Properties predicted by machine learning for possibly hypothetical materials (not simulated directly).

Crystal & Symmetry & Case & Functional & Electron affinity [eV] \\
\hline
La2Mo3O12 & P-421m & (101) surface, from the bulk band edges & ML-r2SCAN & 3.22 \\